Estimated by a model fitted to DFT

Compound, Functional, Remark, Work of separation [J m⁻²]
MnPd(110) [P4/mmm]/tantalum(V) nitride (001) [Cmcm] junction, ML-r2SCAN+rVV10, this method failed a lab check: work of separation, 2.2
barium tungstate (001) [I41/a]/cesium chloride (110) [Pm-3m] junction, ML-r2SCAN+rVV10, -, 0.31
niobium nitride (10-11) [P-6m2]/RbLaSe2(0001) [R-3m] junction, ML-r2SCAN+rVV10, this method failed a lab check: work of separation, 0.29
R-3m Sr3P2O8(0001) on P-3m1 CaMg2Sb2(0001), ML-r2SCAN+rVV10, -, 0.76
Nb3Al2C(100) [P4132]/hafnium nitride (100) [Fm-3m] junction, ML-r2SCAN+rVV10, -, 3.43
zirconium disilicide (021) [Cmcm]/titanium monoboride (001) [Pnma] junction, ML-r2SCAN+rVV10, -, 3.43
P4/nmm InBi(001) on Fm-3m Ag(110), ML-r2SCAN+rVV10, -, 1.07
P63/mmc MnSb(10-10) on I4/mcm Nb5Si3(110), ML-r2SCAN+rVV10, -, 2.56